compound	symmetry	case	functional	remark	transition level above valence band (0/-1) [eV]
Sr$_3$AgHBrCl$_2$F$_{13}$	P-1	$\mathrm{V_{F}}$	ML-DD-RSH-CAM	further charges may be stable	4.7
ordered ZnGe$_{0.5}$Si$_{0.5}$P$_2$	I-4	$\mathrm{O_{P}}$	ML-HSE06	further charges may be stable	1.1
BiSbO$_4$ (bismuth antimonate)	C2/c	$\mathrm{N_{O}}$	ML-HSE06	further charges may be stable	2.1
Sr3(BO3)P	P63/mmc	K on Sr's site	ML-r²SCAN with HSE06 band edges	further charges may be stable	0.5